## amorphous Fe53Co25Ta12B10
ML-DFT-r2SCAN results
remark: a learned potential made the glass
gravimetric density: 9.52 g/cm3

## amorphous Ge25Sb49Se26
ML-r²SCAN+rVV10 results
remark: a learned potential made the glass
gravimetric density: 5.55 g/cm3